1. amorphous Zr0.9Si0.1O2 on AlGaAs2: ML-r2SCAN with hybrid band edges (remark: a learned potential made the glass; this method failed a lab check) CBO (Zr$_{0.9}$Si$_{0.1}$O$_2$ minus AlGaAs$_2$) 0.90 eV
2. Hg$_{0.1875}$Cd$_{0.8125}$Se/Zn$_{0.625}$Cd$_{0.375}$S$_{0.0625}$Se$_{0.625}$Te$_{0.3125}$ heterojunction grown on InAs(110): ML-HSE06 + spin-orbit coupling (remark: this method failed a lab check) E$_v$(Hg$_{0.1875}$Cd$_{0.8125}$Se) - E$_v$(Zn$_{0.625}$Cd$_{0.375}$S$_{0.0625}$Se$_{0.625}$Te$_{0.3125}$) -0.28 eV